# Neural-network predictions for materials that may not exist

[ML-hybrid DFT (HSE06)] B2SbCO2F9 (space group P-1, no. 2): estimated minimum direct band gap = 7.12 eV
[ML-r2SCAN+rVV10] C9H25AsOPbSi2 (space group P-1, no. 2): estimated minimum direct band gap = 3.60 eV
[ML-hybrid DFT (HSE06)] C24H14F12N4O8Pt2 (space group P21/c): estimated minimum direct band gap = 2.94 eV
[ML-hybrid DFT (HSE06)] TiAg4Bi3Sb9Se22 (space group P31m, no. 157): estimated minimum direct band gap = 0.94 eV
[ML-hybrid DFT (HSE06)] Mg3WP4 (space group Pca21, no. 29): estimated minimum direct band gap = 1.39 eV
[ML-r2SCAN+rVV10] La6ZrCl10 (space group P1, no. 1): estimated minimum direct band gap = 0.53 eV
[ML-GW (G0W0 from r2SCAN)] Ca2C7O16 (space group P-4b2): estimated minimum direct band gap = 9.04 eV
[ML-r2SCAN+rVV10] K10Rb2Ag5Sb6As (space group R-3m): estimated minimum direct band gap = 1.38 eV
[ML-r2SCAN+rVV10] CaAl2VCl3O5 (space group P-1, no. 2): estimated minimum direct band gap = 2.49 eV
[ML-hybrid DFT (HSE06)] Fr2SnTeS2 (space group C2/m, no. 12): estimated minimum direct band gap = 2.63 eV
[ML-DFT (r2SCAN)] Pd3SnO8 (space group P21/m): estimated minimum direct band gap = 1.05 eV
[ML-hybrid DFT (HSE06)] KLaS4 (space group P4/nbm, no. 125): estimated minimum direct band gap = 2.75 eV
[ML-hybrid DFT (HSE06)] Zn3Bi2S6 (space group I-4): estimated minimum direct band gap = 2.35 eV
[ML-r2SCAN+U] Mg2Cu2CoFeO7 (space group Ima2): estimated minimum direct band gap = 1.14 eV
[ML-r2SCAN+rVV10] K2UIn2O6 (space group C2/m): estimated minimum direct band gap = 0.77 eV
[ML-DFT (r2SCAN)] AgNpSe2 (space group P21/c, no. 14): estimated minimum direct band gap = 0.81 eV
[ML-hybrid DFT (HSE06)] barium dititanate (space group C2, no. 5): estimated minimum direct band gap = 3.94 eV
[ML-DFT (r2SCAN)] Ga6Co2Sn2Se12S (space group Cm, no. 8): estimated minimum direct band gap = 0.90 eV
[ML-hybrid DFT (HSE06)] RbSrSbS4 (space group P21/c, no. 14): estimated minimum direct band gap = 3.09 eV
[ML-r2SCAN+U+rVV10] Rb3CuBr5 (space group I422): estimated minimum direct band gap = 0.76 eV
[ML-PBE0] K3LaF6 (space group P21/c, no. 14): estimated minimum direct band gap = 9.18 eV
[ML-DFT (r2SCAN)] As2Fe3F15 (space group C2/c): estimated minimum direct band gap = 2.37 eV
[ML-hybrid DFT (HSE06)] C10H8AgCuBr5O8 (space group P-1, no. 2): estimated minimum direct band gap = 2.90 eV
[ML-r2SCAN+U] NiCr3P6Te2O24 (space group P1, no. 1): estimated minimum direct band gap = 1.33 eV